Estimated by a model fitted to DFT

{"formula": "La(001) on LiTaO3(10−10) (lithium niobate structure)", "xc": "estimated r²SCAN+rVV10", "remark": "this method failed a lab check: a work of adhesion's change between two substrates", "ideal work of separation [J/m2]": 1.5}
{"formula": "Ta(110)/corundum-structured Ga2O3(0001)", "xc": "estimated r²SCAN+rVV10", "remark": "this method failed a lab check: a work of adhesion's change between two substrates", "ideal work of separation [J/m2]": 1.9}
{"formula": "hexagonal Ru(0001) on top of tetragonal Sn(110)", "xc": "estimated r²SCAN+rVV10", "ideal work of separation [J/m2]": 3.1}
{"formula": "hexagonal AuSn(10-10) on top of tetragonal IrO2(101)", "xc": "estimated r²SCAN+rVV10", "ideal work of separation [J/m2]": 1.8}
{"formula": "orthorhombic Ag3Sn(100) on top of cubic NdHg(111)", "xc": "estimated r²SCAN+rVV10", "ideal work of separation [J/m2]": 1.8}
{"formula": "orthorhombic PtSi(100) on top of orthorhombic Ag2SeO4(001)", "xc": "estimated r²SCAN+rVV10", "remark": "this method failed a lab check: work of separation", "ideal work of separation [J/m2]": 2}
{"formula": "monoclinic TaAs2(10-1) on top of cubic Nb(100)", "xc": "estimated r²SCAN+rVV10", "ideal work of separation [J/m2]": 3.4}
{"formula": "cubic CoSi2(111) on top of tetragonal TiSb2(112)", "xc": "estimated r²SCAN+rVV10", "ideal work of separation [J/m2]": 1.8}
{"formula": "tetragonal Ti4O5(101) on top of rhombohedral NaHF2(01-12)", "xc": "estimated r²SCAN+rVV10", "remark": "this method failed a lab check: work of separation", "ideal work of separation [J/m2]": 1.1}
{"formula": "cubic Mo3Ga(100) on top of cubic Pt(100)", "xc": "estimated r²SCAN+rVV10", "ideal work of separation [J/m2]": 5.7}
{"formula": "orthorhombic NiSi(001) on top of cubic CuBr(110)", "xc": "estimated r²SCAN+rVV10", "remark": "this method failed a lab check: work of separation", "ideal work of separation [J/m2]": 1.2}
{"formula": "cubic Ni3Ge(100) on top of tetragonal LaOF(001)", "xc": "estimated r²SCAN+rVV10", "remark": "this method failed a lab check: work of separation", "ideal work of separation [J/m2]": 1.1}
{"formula": "Pm-3n Mo3Si(100) on Fm-3m Ir(110)", "xc": "estimated r²SCAN+rVV10", "ideal work of separation [J/m2]": 5.9}
{"formula": "cubic ThRh3(111) on top of cubic ThN(111)", "xc": "estimated r²SCAN+rVV10", "ideal work of separation [J/m2]": 3.9}
{"formula": "cubic K(110) on top of cubic La(111)", "xc": "estimated r²SCAN+rVV10", "ideal work of separation [J/m2]": 0.6}
{"formula": "tetragonal TiAl3(001) on top of cubic LiGa(111)", "xc": "estimated r²SCAN+rVV10", "ideal work of separation [J/m2]": 1.6}
{"formula": "hexagonal YCu5(0001) on top of orthorhombic CuTe(001)", "xc": "estimated r²SCAN+rVV10", "ideal work of separation [J/m2]": 1.4}
{"formula": "Pbam Bi2Al4O9(100) on R-3m SrCN2(01-12)", "xc": "estimated r²SCAN+rVV10", "ideal work of separation [J/m2]": 0.5}
{"formula": "Ga(010)/LiNbO3(11−20)", "xc": "estimated r²SCAN+rVV10", "remark": "this method failed a lab check: a work of adhesion's change between two substrates", "ideal work of separation [J/m2]": 0.8}
{"formula": "monoclinic Ti8Se3(001) on top of cubic TiRe(100)", "xc": "estimated r²SCAN+rVV10", "ideal work of separation [J/m2]": 4.8}
{"formula": "TiAl(101)/Sr2TiO4(001)", "xc": "estimated r²SCAN+rVV10", "remark": "this method failed a lab check: a work of adhesion's change between two substrates", "ideal work of separation [J/m2]": 1.3}
{"formula": "trigonal TiSe2(0001) on top of tetragonal RuO2(101)", "xc": "estimated r²SCAN+rVV10", "ideal work of separation [J/m2]": 0.4}
{"formula": "rhombohedral Ti5Al2C3(0001) on top of hexagonal Cd(0001)", "xc": "estimated r²SCAN+rVV10", "ideal work of separation [J/m2]": 3}
{"formula": "cubic TiN(100) on top of cubic CaO(100)", "xc": "estimated r²SCAN+rVV10", "remark": "this method failed a lab check: work of separation", "ideal work of separation [J/m2]": 0.7}